tetragonal Co2MoIn intermetallic (P4/mmm) / ML-r2SCAN / interband ε2 (0.5 eV): 44
orthorhombic YFeGa4 intermetallic (Cmcm) / ML-r2SCAN / Debye temperature of the mean phonon frequency: 291 K
tetragonal Rh5Mo4Cr intermetallic (P4/mmm) / ML-r2SCAN / bulk over shear modulus: 1.9
hexagonal Na3Ba2B6O12F (P6_3/m) / ML-r2SCAN / hole density of states mass: 7 m_e
anti-PbCl2-type Cs2S / ML-r2SCAN+rVV10 / predicted least direct gap: 2.8 eV
hexagonal cesium zirconium fluoride Cs3Zr2F9 (P6_3/mmc) / ML-r2SCAN+rVV10 / hydrostatic bulk modulus: 26 GPa
orthorhombic Cs4Ag2SbP (Amm2) / ML-r2SCAN+rVV10 / electron mass (along c): 0.5 m_e
Zr2TiVZn2Ge (P3m1) / ML-r2SCAN / mean interband ε2 from 800 to 2500 nm: 33
monoclinic Na2TaTi2NbO10 (P2_1/c) / ML-r2SCAN / highest polar longitudinal frequency: 933 cm-1
rhombohedral aluminum indium ruthenium oxide Al3In3Ru2O14 (R-3) / ML-r2SCAN / predicted least direct gap: 1.3 eV
triclinic CsAlZnB3As5 (P-1) / ML-HSE06 / predicted band gap with spin-orbit coupling: 1.7 eV
monoclinic Rb5Pr4Si4O16F (Cc) / ML-r2SCAN / elastic constant (C13): 57 GPa
MgGa3GeP5 (I-42d) / ML-r2SCAN shifted to the HSE06 gap / birefringence at 589 nm: 0.03
I-42d ZnGeP2(110) on F-43m AlSb(110) / ML-r2SCAN+rVV10 with HSE06 band edges / conduction offset (film less substrate): 0.1 eV
Ta6NbW3 (P4/mmm) / ML-r2SCAN / least unscreened plasma energy over polarisations: 5.8 eV
rhombohedral strontium cobalt oxide Sr6Co5O15 (R32) / ML-r2SCAN / formation energy with spin-orbit coupling: -2.1 eV/atom